# Values estimated by a neural network for known or invented materials (not simulated directly)

compound & theory & ΔE$_c$ (film relative to the substrate) [eV] \\
\hline
Fd-3m ZnGa2O4(100) on P4/nmm BaHBr(001) & ML-r2SCAN+rVV10 with HSE06 band edges & -1.89 \\
SrO(100)/BiInN$_2$(010) [Pmc2$_1$] [wurtzite (10-10)] heterojunction & ML-r2SCAN+rVV10 with HSE06 band edges & 2.11 \\